## MgGe (Imm2)
ML-GGA-PBEsol results
resistivity at 300 K: 30 μΩ cm

## Cu3Mg5(1 1 2) surface (C2/c)
ML-r²SCAN+rVV10 results
work function: 3.9 eV

## P21/m PbTi3O7(001) on P42/mnm MnF2(110)
ML-r²SCAN+rVV10 results
remark: this method failed a lab check
work of separation: 1.0 J/m²

## CuAuPd (I4/mmm)
ML-PBEsol + SOC results
resistivity at 300 K: 3.7 μΩ cm

## V12CN3 (C2/m)
ML-r²SCAN results
shear modulus: 108 GPa

## amorphous Te76Nb24 oxide
ML-r²SCAN results
remark: a learned potential made the glass
static dielectric constant: 26

## a-Si24.4Al14.3O43.5N17.8
an ML model of a learned potential results
density: 2.7 g/cm³

## La2Ti2O7 (C2/m), Ti-site As (AsTi), under the most favorable growth conditions for the defect
ML-r²SCAN with HSE06 band edges results
remark: further charges may be stable
formation energy with Fermi level in mid gap: 0.3 eV

## Cs3TeO4F (P-43m)
ML-HSE results
electronic permittivity: 2.4

## CoTaO4(1 0 0) surface (I41md)
an ML model of the study of adsorption in HSE06+D4 (starting from r²SCAN's structures) results
adsorption energy of H by HSE06+D4: -2.4 eV

## GaAlO3 (Pna21), O-site F (FO)
ML-HSE results
remark: further charges may be stable
transition level above valence band (0/-1): 5.3 eV

## AlxGa1−xP (x = 0.1875)/GaAs heterostructure, pseudomorphic on Al0.3125Ga0.6875P(001)
ML-HSE06 + SOC results
remark: this method failed a lab check
hole barrier from the first layer into the second: -0.8 eV

## Cs2TlCr4InO16 (P-1)
ML-HSE results
estimated band gap: 3.6 eV

## YRhO3(01-12) surface (R-3)
ML-r²SCAN results
surface energy: 1.3 J/m2

## Ca7Ge2NbN9 (C2/c)
ML-HSE results
electronic permittivity: 5.3

## HfO2(010) (Pbca)/SnO2(100)
ML-r²SCAN+rVV10 results
remark: this method failed a lab check
work of separation: 2.5 J/m²